Predictions of a model fitted to DFT:

crystal & space group & case & functional & remark & result \\
\hline
amorphous Hf35Ta35Sc30 oxide & - & - & ML-r²SCAN & a learned potential made the glass & static dielectric constant ε$_{0}$ 19.6 \\
MnSiGe9Pd3 & Cmcm & - & ML-r²SCAN & without LO-TO splitting & top zone-centre optical mode 326 cm^-1 \\
NaSbO$_{3}$/BiGa$_{0.25}$Sc$_{0.75}$O$_{3}$, pseudomorphic on KTaO$_{3}$(001) & - & - & an ML model of a dielectric-dependent hybrid+SOC & this method failed a lab check & conduction-band offset (second layer minus the first layer) 2.10 eV \\
Ga$_{3}$PdGe$_{2}$ & Pm & - & ML-r²SCAN & - & Drude plasma energy ħΩ_p 5.36 eV \\
Cu$_{8}$In$_{3}$CdAl$_{3}$TiS$_{16}$ & C2/m & temperature: 300 & ML-r²SCAN & - & Tr(κ$_{L}$)/3 of the isotopically pure material at 300 K (BTE, r2SCAN functional) 2.26 W/mK \\
ammonium chloride phase III & - & - & ML-r2SCAN+rVV10 & - & m$_{e}$* 0.43 m0 \\
SiO$_{2}$(001) [I$\bar{4}$2d] with an orthorhombic KAuO$_{2}$(011) overlayer & - & - & ML-r2SCAN+rVV10 with HSE06 band edges & - & valence-band offset (film minus the substrate) 3.02 eV \\
tetragonal PaAs$_{2}$(001)/hexagonal GaS(0001) interface & - & - & ML-r2SCAN+rVV10 & this method failed a lab check & work of separation per unit area 0.28 J/m^2 \\